Within ML-HSE06 hybrid DFT, C on N's site in CaMg2N2 (P-3m1) (remark: further charges may be stable) is found to have a (+1/0) CTL above the VBM of 0.62 eV.
a Pb(111) contact to 1L-PdSe2 was studied in ML-r²SCAN+rVV10 with HSE06 band edges (remark: this method failed a lab check), where its Schottky barrier Φ_n equals 0.66 eV.